# ML estimates for known or invented materials

Crystal & Symmetry & System & Method & Isotopically pure lattice thermal conductivity [W/(m K)] \\
\hline
orthorhombic Mo5Ir2O15 & No. 60 & for T = 300 K & ML-r2SCAN+U & 11.4 \\